| compound | symmetry | theory | remark | result |
|---|---|---|---|---|
| LaAlS3 | Pna21 | ML-DFT-r2SCAN | - | high-frequency dielectric constant 5.9 |
| junction between β-Al₁.₂₅In₀.₂₅Ga₀.₅O₃ and β-Al₀.₇₅In₀.₂₅GaO₃, strained to β-Al₀.₅Ga₁.₅O₃ (2̄01) | - | an ML model of a dielectric-dependent hybrid with spin–orbit coupling | this method failed a lab check | valence band step from β-Al₀.₇₅In₀.₂₅GaO₃ to β-Al₁.₂₅In₀.₂₅Ga₀.₅O₃ -0.2 eV |
| BaSbAsRh₄O₁₂ | P1̄ | ML-DFT-r2SCAN | without LO-TO splitting | ω_max(Γ) 707 cm-1 |
| amorphous Zr-Ti-K alloy (32 at.% Ti and 22 at.% K, balance Zr) | - | ML-DFT-r2SCAN | a learned potential made the glass | formation energy per atom (E_form) 0.2 eV/atom |